These calculated values have been blurred a little, so none is exact.

According to approximate r2SCAN+rVV10 with HSE06 band edges, the n-type barrier height for a ruthenium aluminide (110)/cadmium fluoride (110) stack equals -0.35 eV.
If approximate r2SCAN+rVV10 with HSE06 band edges is used for monolayer molybdenum trioxide stacked on monolayer Bi₂Te₂Se (remark: unreliable, as it has next to no gap), the resulting Ec(MoO₃) - Ec(Bi₂Te₂Se) is 0.01 eV.
For Ge migration by the vacancy mechanism in Cu (Fm-3m, fcc, on Cu's site, paired with a vacancy of Cu), we find the approximate r²SCAN vacancy formation energy (VFE) to be 1.54 eV.
The approximate r²SCAN result for the E_bind of the vacancy-impurity complex (attractive if > 0) of Ru-vacancy-assisted migration of Ru-site Mn in hcp ruthenium metal is about 0.14 eV.
Q: What is the approximate r²SCAN lowest energy found relative to the nearest-neighbour configuration for defects 3.89 Å apart in charge state +2 for a complex of F substituting for O and antisite O on the N sublattice in orthorhombic disilicon dinitride oxide (Si₂N₂O) (Cmc2₁, No. 36)? A: -0.13 eV.
Within approximate r²SCAN, the 3D migration energy Em (upper bound) for Hf diffusing interstitially in α-quartz germanium oxide (charge state +2) (remark: The program warned of excitonic_instability at the lowest form or on the highest hop, so an electronic state may not be the lowest; At the highest saddle the closed shell isn't the lowest electronic state) comes to 2.36 eV.
Our approximate r2SCAN+rVV10 with HSE06 band edges estimate of the Ev(BaTiO₃) - Ev(NbFeSb) for Amm2 BaTiO3(100) on F-43m NbFeSb(110) is about -2.71 eV.
Approximate r²SCAN Em along [0 0 1] for Ga diffusing interstitially in orthorhombic disilicon dinitride oxide (charge state +1): about 0.62 eV.
Modelling an Ir₂Si/N-terminated diamond(111) Schottky junction (remark: this method failed its lab check) with approximate r2SCAN with HSE06 band edges, one finds that the n-type barrier height is 0.52 eV.
The approximate r²SCAN value of the ΔEm for migration in the (1 0 1̄) plane for Hf migration by the vacancy mechanism in TiO2 (I41/amd, anatase, on Ti's site, paired with a vacancy of Ti, charge -4) (remark: The r2SCAN search in 216 sites also met a path whose top is at only about 2.3 eV) is about 2.7 eV.
Next is the Ge/Si(111) heterostructure with an interfacial Ge or Si atom replaced by Ga (1.95×10¹⁴/cm²), where approximate HSE06 puts the partition energy ΔE_part (in Ge relative to in Si) at about -0.6 eV.
Method: approximate HSE06; property: impurity energy in bulk GaAs relative to bulk germanium; structure: Cu as an interstitial at the interface of GaAs on Ge(110) (1.46×10¹⁴ per cm²) (remark: another sort of site lies lower); value: about 0.10 eV.
At the approximate r²SCAN level, the grain boundary segregation free energy for Ti in Ru at 650 K is about -0.07 eV.
When a complex of Ge substituting for Zr and Ti substituting for Zr in monoclinic zirconium oxide is treated with approximate r²SCAN, the (0/2-) transition level above the valence band is about 2.63 eV.
Estimated Ec(InSe) - Ec(ZrNI) for monolayer indium monoselenide stacked on monolayer zirconium nitride iodide (approximate r2SCAN+rVV10 with HSE06 band edges): 0.0 eV.
For a complex of Be substituting for Ga and Fe substituting for Ga in monoclinic gallia, the approximate r²SCAN (+/0) donor level above the valence band is about 0.6 eV.
